Surrogate-model predictions

| crystal | method | remark | ideal work of separation (W_sep) [J m⁻²] |
|---|---|---|---|
| P63/mmc Er(0001) on Im-3m Mo(110) | ML-r2SCAN+rVV10 | - | 3.63 |
| cubic Ir(100) covered by orthorhombic NiSi(111) | ML-r2SCAN+rVV10 | - | 5.2 |
| tetragonal CaCrO4(101) covered by cubic Pt(111) | ML-r2SCAN+rVV10 | this method failed a lab check: work of separation | 0.82 |
| Pm-3n Nb3Pt(111) on Fm-3m LuS(100) | ML-r2SCAN+rVV10 | - | 2.58 |
| hexagonal Zn(0001) covered by tetragonal FePt(001) | ML-r2SCAN+rVV10 | - | 3.62 |
| cubic GeTe(100) covered by cubic OsSi(100) | ML-r2SCAN+rVV10 | - | 2.23 |
| Cmcm TlI(111) on Pnnm FeAs2(010) | ML-r2SCAN+rVV10 | - | 0.48 |
| rhombohedral MnTiO3(01-12) covered by cubic Ni(100) | ML-r2SCAN+rVV10 | this method failed a lab check: work of separation | 1.64 |